K₂SrMgBr₆ in P2₁/c / ML-r2SCAN+rVV10 / estimated min. direct gap: 5.04 eV
Hf₂Cu₄Sn₃As₆O₂₆ in P2₁/c / ML-HSE06 hybrid DFT / estimated min. direct gap: 2.60 eV
Sr5Cr3O13 in P21 / ML-HSE06 hybrid DFT / estimated min. direct gap: 1.92 eV
CsZnMgF₅ in P3̄m1 / ML-r2SCAN meta-GGA / estimated min. direct gap: 6.24 eV
C11H7N in P1 / ML-r2SCAN+rVV10 / estimated min. direct gap: 2.65 eV
Cs₃HfIBr₆ in P4/mbm / ML-r2SCAN+rVV10 / estimated min. direct gap: 3.31 eV
Sm6WO12 in R-3 / ML-r2SCAN meta-GGA (remark: 4f levels left out) / estimated min. direct gap: 3.56 eV
Na₃GdBr₃I₃ in R3 / ML-HSE06 hybrid DFT / estimated min. direct gap: 4.53 eV
K₂CdZrO₄ in P2/m / ML-HSE06 hybrid DFT / estimated min. direct gap: 4.12 eV
Sm₆Ge₄Se₁₇ in P1̄ / ML-r2SCAN meta-GGA (remark: 4f levels left out) / estimated min. direct gap: 1.65 eV
Rb₂CdGe₂S₆ in Cc / ML-HSE06 hybrid DFT / estimated min. direct gap: 3.47 eV
C₈H₈Cl₂F₂ in P2₁/c / ML-r2SCAN+rVV10 / estimated min. direct gap: 4.83 eV